Machine-learning estimates, not calculations

Within ML-predicted r2SCAN+rVV10, a Tl (10-10)/Ca3SiO (110) junction (remark: this method failed a lab check: work of separation) is found to have a work of interfacial separation of 0.9 J m-2.

a Li (100)/Ti3O (0001) junction was studied in ML-predicted r2SCAN+rVV10, where its work of interfacial separation equals 1.8 J m-2.

Within ML-predicted r2SCAN+rVV10, a body-centered cubic W (110)/ilmenite-type CaSnO3 (01-12) junction (remark: this method failed a lab check: work of separation) is found to have a work of interfacial separation of 2.3 J m-2.

Fm-3m Ca(110) on Fm-3m PaAs(100) was studied in ML-predicted r2SCAN+rVV10, where its work of interfacial separation equals 1.2 J m-2.

a Nb (100)/Nb5N6 (10-10) junction was studied in ML-predicted r2SCAN+rVV10, where its work of interfacial separation equals 4 J m-2.

a Cr2AlC (0001)/Si2N2O (100) junction was studied in ML-predicted r2SCAN+rVV10 (remark: this method failed a lab check: work of separation), where its work of interfacial separation equals 3.2 J m-2.

a LaS (100)/ZnTe (100) junction was studied in ML-predicted r2SCAN+rVV10 (remark: this method failed a lab check: work of separation), where its work of interfacial separation equals 1.3 J m-2.

Within ML-predicted r2SCAN+rVV10, P31c Si3N4(10-10) on Fd-3m La2Hf2O7(110) is found to have a work of interfacial separation of 2.1 J m-2.

Within ML-predicted r2SCAN+rVV10, a CsPbF3 (100)/GdNbO4 (110) junction is found to have a work of interfacial separation of 1 J m-2.

Within ML-predicted r2SCAN+rVV10, a TaNi3 (001)/Cu3Ge (001) junction is found to have a work of interfacial separation of 4 J m-2.

a NiS (10-11)/Pd3Sn (111) junction was studied in ML-predicted r2SCAN+rVV10, where its work of interfacial separation equals 2 J m-2.

Cmcm Pd3S(001) on P-6m2 GaSe(0001) was studied in ML-predicted r2SCAN+rVV10 (remark: this method failed a lab check: work of separation), where its work of interfacial separation equals 0.9 J m-2.

an Ir (100)/RhSi (110) junction was studied in ML-predicted r2SCAN+rVV10, where its work of interfacial separation equals 4.8 J m-2.

a Pt3Ge2 (100)/NdZn (110) junction was studied in ML-predicted r2SCAN+rVV10, where its work of interfacial separation equals 3.4 J m-2.

a CaCrO4 (101)/Mg2NF (001) junction was studied in ML-predicted r2SCAN+rVV10, where its work of interfacial separation equals 1 J m-2.

Within ML-predicted r2SCAN+rVV10, a Fe3Al (100)/MoP (10-11) junction is found to have a work of interfacial separation of 3.8 J m-2.

a SrTl (110)/Ag (100) junction was studied in ML-predicted r2SCAN+rVV10, where its work of interfacial separation equals 1.7 J m-2.

Within ML-predicted r2SCAN+rVV10, a CuAlS2 (110)/CsH (100) junction is found to have a work of interfacial separation of 0.6 J m-2.

Within ML-predicted r2SCAN+rVV10, a LuRh2 (110)/TiSi (110) junction is found to have a work of interfacial separation of 4.5 J m-2.

a Pt (110)/BaSiF6 (10-10) junction was studied in ML-predicted r2SCAN+rVV10 (remark: this method failed a lab check: work of separation), where its work of interfacial separation equals 0.3 J m-2.

Within ML-predicted r2SCAN+rVV10, a GaAs (110)/LaGaO3 (001) junction is found to have a work of interfacial separation of 1.4 J m-2.

RuAl(110) on HfGeO4(001) (scheelite structure) was studied in ML-predicted r2SCAN+rVV10 (remark: this method failed a lab check: a work of adhesion's change between two substrates), where its work of separation (WoS) equals 1.6 J m-2.

Within ML-predicted r2SCAN+rVV10, an Ir2P (111)/B6P (0001) junction (remark: this method failed a lab check: work of separation) is found to have a work of interfacial separation of 3.7 J m-2.

a Ti3InN (111)/NiTiO3 (0001) junction was studied in ML-predicted r2SCAN+rVV10 (remark: this method failed a lab check: work of separation), where its work of interfacial separation equals 2.7 J m-2.